<!-- AgGaS0.36Se1.64 (space group I-42d) ML-estimated band-gap energy: 1.91 eV -->